Please note that all values here are machine-learned estimates of the indicated method's results, not actual calculations or measurements. Some random noise has been added.

The estimated r²SCAN data give the dopant segregation energy (positive if the dopant prefers the semiconductor interior to every interface site) for the hafnium interstitial at the junction of Mo3Si (A15) and SiGe(110) (remark: an idealized interface) as about -2.8 eV.
Within the estimated HSE06 approximation, the interstitial detachment energy (cost of moving the added interstitial far from the cluster, all species neutral) for the vacancy-centred Sn2V cluster in diamond-cubic Ge after capturing an extra lithium atom between lattice sites takes the value 1.27 eV.
Next is a cluster of three Sn substituted next to a vacancy in diamond cubic Si (Fd-3m) with one scandium atom in an interstitial position attached (remark: all defects neutral), where estimated HSE06 puts the binding energy of the added interstitial at 1.5 eV.
The sequential binding energy (energy with which the preformed neutral cluster holds one further neutral interstitial) for the complex formed when one titanium atom in an interstitial position joins a cluster of one P substituted next to a vacancy in diamond cubic silicon, according to estimated HSE06, is 3.6 eV.
The estimated HSE06 association energy (neutral pair from neutral constituents, energy released on pairing) for Sn on Ge's site next to interstitial Cr in diamond-cubic Ge (Fd-3m) is 0.2 eV.
The estimated HSE06 neutral-state binding energy for a defect pair in monolayer MoTe2 with the vanadium-on-Te substitution next to an empty Mo lattice site is 2.6 eV.
In estimated HSE06, the binding energy of the complex (neutral pair from neutral constituents, > 0 is attractive) associated with the Ag<sub>B</sub>–Ta<sub>i</sub> complex in h-BN (#194) is about 6.2 eV.
Within the estimated HSE06 approximation, the binding energy (positive if they attract) (between neutral defects) for a pair made of Bi at the Al position and Pt in an interstitial position in alpha-Al2O3 (R-3c) takes the value 1.70 eV.
Method: estimated HSE06; property: binding energy (positive if they attract) (between neutral defects); structure: the Cu-Mn pair (Cu_i–Mn_In) in zinc blende InP; value: 0.8 eV.
For boron substituting for Si at an interface site in the CuSe2/Si(001) stack (remark: an idealized interface), estimated r²SCAN gives the dopant segregation energy (best interface site relative to the semiconductor interior, negative if the interface is preferred) as about -0.7 eV.
Density functional theory with estimated HSE06 puts the stepwise interstitial binding energy for interstitial ruthenium added to the Mg4V cluster in diamond-cubic Ge (Fd-3m) (remark: all defects neutral) at about 3.0 eV.
For Cu on Ga's site next to Si on N's site in wurtzite GaN (P63mc), the estimated HSE06 binding energy for neutral pair from neutral constituents (positive = bound) is 2.87 eV.
[estimated r²SCAN+rVV10] The impurity-modified work of separation for the interface between TiN(001) and PtSi(111) containing 4.5e14 atoms/cm² of chromium (remark: this method has passed no lab check, and failed one on pairs that react) is 2.8 J/m².
Going by estimated HSE06, the association energy for neutral defects (isolated defects minus complex) for interstitial Ta next to interstitial Zr in cubic Sc2O3 (Ia-3) should be 1.1 eV.
We consider the Re–Ag complex (Re_In–Ag_i) in zincblende indium(III) phosphide (F-43m, #216), for which the estimated HSE06 pairing energy for neutral pair from neutral constituents (positive if bound) is 0.1 eV.
According to estimated HSE06, the neutral-interstitial binding energy for a cluster of one In substituted next to a vacancy in Si with the manganese interstitial attached equals about 2.3 eV.
Applied to an interstitial chromium atom at the boundary between Si(001) and a film of a-Zr0.9Y0.1O1.95 (remark: an idealized interface; a learned potential made the glass), estimated r²SCAN gives the dopant segregation energy (positive if the dopant prefers the semiconductor interior to every interface site) as 0.7 eV.
